# Predictions of a model fitted to DFT for materials that may not exist (not calculations)

crystal & functional & remark & E$_{c}$(second layer) - E$_{c}$(first layer) [eV] \\
\hline
GaSb/In$_{0.5625}$Al$_{0.4375}$As$_{0.3125}$Sb$_{0.6875}$ heterojunction (substrate: InP(001)) & ML-HSE06 + SOC & this method failed a lab check & -0.1 \\
In0.375Al0.3125Ga0.3125P/Al0.75Ga0.25As on InP(001) & ML-HSE06 + SOC & this method failed a lab check & 0.1 \\
AlAs$_{0.8125}$Sb$_{0.1875}$/GaAs$_{0.75}$Sb$_{0.25}$ heterojunction (substrate: InP(001)) & ML-HSE06 + SOC & this method failed a lab check & -0.4 \\
In$_{0.5}$Ga$_{0.5}$P/In$_{0.5625}$Al$_{0.4375}$As heterojunction (substrate: InP(001)) & ML-HSE06 + SOC & this method failed a lab check & 0.0 \\
Si$_{0.125}$Ge$_{0.75}$Sn$_{0.125}$/Hg$_{0.0625}$Zn$_{0.5}$Cd$_{0.4375}$S heterojunction (substrate: Si(110)) & ML-HSE06 + SOC & this method failed a lab check & 0.1 \\
InAs$_{0.625}$P$_{0.375}$/In$_{0.8125}$Ga$_{0.1875}$As$_{0.4375}$Sb$_{0.5625}$ heterojunction (substrate: AlAs(001)) & ML-HSE06 + SOC & this method failed a lab check & 0.1 \\
In$_{0.0625}$Ga$_{0.9375}$As/InP heterojunction (substrate: GaAs(001)) & ML-HSE06 + SOC & this method failed a lab check & -0.1 \\
GaAs$_{0.6875}$Sb$_{0.3125}$/In$_{0.1875}$Al$_{0.8125}$As heterojunction (substrate: GaAs(001)) & ML-HSE06 + SOC & this method failed a lab check & 0.1 \\